Surrogate-model predictions for materials that may not exist

Q: What does ML-HSE06 give for SiTaScON glass (18.9 at.% Si, 14.3 at.% Ta, 2.5 at.% Sc, 38.6 at.% O and 25.7 at.% N) (remark: a learned potential made the glass)?
A: The estimated energy gap including band tails is 3.34 eV.

Q: What does ML-HSE06 give for TaSiTiON glass (20.3 at.% Ta, 8.6 at.% Si, 5.5 at.% Ti, 39.4 at.% O and 26.3 at.% N) (remark: a learned potential made the glass)?
A: The estimated energy gap including band tails is 3.06 eV.

Q: What does ML-HSE06 give for amorphous As54Ta46 oxynitride with 32% N (remark: a learned potential made the glass)?
A: The estimated energy gap including band tails is 3.11 eV.

Q: What does ML-HSE06 give for amorphous Sb20S70Te10 (remark: a learned potential made the glass)?
A: The estimated bandgap energy with band tails omitted is 1.74 eV.